Machine-learning estimates, not calculations

According to estimated HSE06, the nearest-neighbour pair of substitutional Be on the Si site and one Ni atom in an interstitial position in 4H-SiC has a binding energy, neutral complex from neutral partners of 3.19 eV. At the surrogate HSE06 level, a nearest-neighbor pair of Se at an O site and substitutional As on the O sublattice in InGaZnO4 [P2/m] (an ordered alloy) shows a binding energy (attraction positive) for As_O(0) + Se_O(0) → As_O–Se_O(0) of 0.54 eV. According to ML-HSE06, the nearest-neighbour pair of a single Lu atom replacing Hf and a single N interstitial in monoclinic HfO2 has a binding energy at E_F = the conduction band's bottom of -0.39 eV. At the ML-predicted HSE06 level, germanium in place of one strontium atom beside a calcium atom occupying a strontium site in tetragonal SrTiO3 [I4/mcm] shows a binding energy (Fermi level at the conduction band's bottom) of -0.09 eV. According to ML-estimated HSE06, an Ag_Al substitution next to As in place of one Al atom in wurtzite AlN has a binding energy for Ag_Al(-1) + As_Al(+2) → Ag_Al–As_Al(+1) of 1.33 eV. According to surrogate HSE06, Be on Si's site next to Y on Si's site in alpha-quartz SiO2 [P3221] has a binding energy (positive if they attract) (between neutral defects) of 2.68 eV. At the ML-estimated HSE06 level, Ta on Al's site next to Zr on Al's site in alpha-Al2O3 [R-3c] shows a complex binding energy for total charge 0 of 1.52 eV. According to surrogate HSE06, a complex of a single Hf atom replacing Y and one Fe atom in place of a host Y atom at nearest-neighbour separation in cubic Y2O3 [Ia-3] has a neutral-state association energy of 2.51 eV.